Machine-learning estimates, not calculations

monoclinic ordered Hf0.5Zr0.5O2 in Pc, Ga-La pair (Ga_Zr–La_Hf), ordered arrangement of the alloy atoms
functional: surrogate HSE06
remark: shallow levels aren't counted
double donor level (+/2+) above Ev: 0.46 eV

zinc oxide, Sn-Li pair (Sn_Zn–Li_i)
functional: surrogate HSE06
remark: shallow levels aren't counted
transition level (+/3+) above Ev: 1.92 eV

4H-silicon carbide in P63mc, Ga-Pt pair (Ga_Si–Pt_C)
functional: ML-HSE06
remark: shallow levels aren't counted
double acceptor level (2-/-) above Ev: 2.88 eV

gallium arsenide, C-Ni pair (C_As–Ni_i)
functional: ML-predicted HSE06
remark: shallow levels aren't counted
acceptor level (-/0) above Ev: 0.53 eV

rutile germanium dioxide in P42/mnm, Ga-Cu pair (Ga_Ge–Cu_i)
functional: estimated HSE06
remark: shallow levels aren't counted
double donor level (+/2+) above Ev: 0.36 eV

cubic carbon in Fd-3m, O-Ni pair (O_C–Ni_i)
functional: ML-HSE06
remark: shallow levels aren't counted
donor level (0/+) above Ev: 1.89 eV

zinc-blende AlAs in F-43m, Be on Al's site next to Na on Al's site
functional: ML-HSE06
remark: shallow levels aren't counted
acceptor level (-/0) above Ev: 0.17 eV

silicon, complex formed by an interstitial Ni atom and an interstitial vanadium atom
functional: ML-HSE06
remark: shallow levels aren't counted
double donor level (+/2+) above Ev: 0.29 eV

theta-Al2O3 in C2/m, Te on O's site next to Y on Al's site
functional: estimated HSE06
remark: shallow levels aren't counted
transition level (3+/4+) above Ev: 0.45 eV

m-hafnium oxide, Ba-K pair (Ba_Hf–K_i)
functional: ML-predicted HSE06
remark: shallow levels aren't counted
transition level (-/+) above Ev: 1.39 eV

rutile tin dioxide in P42/mnm, Mo-S pair (Mo_Sn–S_O)
functional: ML-predicted HSE06
remark: shallow levels aren't counted
double donor level (+/2+) above Ev: 1.98 eV

β-silicon nitride, Zr-Cr pair (Zr_Si–Cr_i)
functional: ML-predicted HSE06
remark: shallow levels aren't counted
acceptor level (-/0) above Ev: 4.18 eV